formula; symmetry; theory; result
Sc3PtAg3Sn2; P-62m; ML-r²SCAN; cohesive energy with spin-orbit coupling 4.11 eV/atom
Au2Cu2Pd; No. 36; ML-r²SCAN; interband ε2 (1.25 eV) 18.5